ML-r2SCAN+rVV10 predicts that orthorhombic Sr$_2$ZnAsP (Pmmn) has a predicted VBM–CBM gap of 0.49 eV. ML-DFT (r2SCAN) predicts that rhombohedral TlRhGeSe$_2$S$_2$ (R3) has an E$_f$ of -0.49 eV/atom. ML-DFT (r2SCAN) predicts that amorphous SiO2/HfO2 with an oxide layer of 75% Li and 25% La (remark: a learned potential made the glass; this method failed a lab check; the HfO2 is largely crystalline) has a V$_{th}$ shift of -0.836 V. ML-r2SCAN+U gives tetragonal TaAl$_2$Sn$_2$SbO$_{12}$ (P4$_2$nm) a predicted VBM–CBM gap of 3.00 eV. ML-DFT (r2SCAN) gives orthorhombic Ta$_2$NbAs$_3$ (Pmma) a predicted VBM–CBM gap of 0.00 eV. an ML model of a dielectric-dependent hybrid+SOC gives the β-Ga$_{1.75}$In$_{0.25}$O$_3$–β-AlGa$_{0.5}$In$_{0.5}$O$_3$ heterointerface, pseudomorphic on β-Al$_{0.25}$Ga$_{1.75}$O$_3$(010) (remark: this method failed a lab check) a conduction band step from β-In$_{0.25}$Ga$_{1.75}$O$_3$ to β-AlIn$_{0.5}$Ga$_{0.5}$O$_3$ of 0.25 eV. ML-DFT (r2SCAN) predicts that Cs and Bi on each other's sites in Cs2Bi2O5 (Imma) (charge: 0) has an energy cost of swapping two nearby atoms of 2.03 eV. ML-DFT (r2SCAN) predicts that the (010) face of orthorhombic Sc$_{10}$Al$_3$Sb$_3$ (Fmm2) has a surface formation energy of 1.18 J/m². ML-DFT (r2SCAN) gives crystalline PtN deposited on HfSiO$_4$ (remark: a learned potential made the glass) an unrelaxed work of separation of 1.05 J/m². ML-r2SCAN with HSE06 band edges predicts that Al$_{Nb}$ in cubic double perovskite Sr$_2$AlNbO$_6$ (remark: further charges may be stable) has a (0/-) CTL above the VBM of 0.84 eV. ML-DFT (r2SCAN) predicts that neutral V$_{S}$ in monoclinic NaLaPdS$_3$ (C2/m) (S-rich growth conditions) has a formation energy of 1.72 eV. ML-r2SCAN+rVV10 predicts that P6$_3$/mmc AuSn(10$\bar{1}$0)/Pm$\bar{3}$m MgAg(110) (remark: this method failed a lab check) has a work of separation of 1.55 J/m². ML-r2SCAN+rVV10 with HSE06 band edges predicts that Pbcn W$_2$C(010)/R3m InSe(0001) (remark: this method failed a lab check) has a φ$_{Bn}$ of 0.42 eV. ML-DFT (r2SCAN) predicts that MoRu deposited on HfSiO$_4$, with 2 O/nm² at the interface (remark: a learned potential made the glass) has an unrelaxed work of separation of 1.56 J/m². ML-rev-vdW-DF2 predicts that tetragonal LaMg$_2$SbP (P4/nmm) has an E$_f$ of -0.86 eV/atom. ML-DFT (r2SCAN) gives triclinic Sc$_4$Ag$_9$Bi$_3$O$_{24}$ (P1) a shear modulus of 43.6 GPa.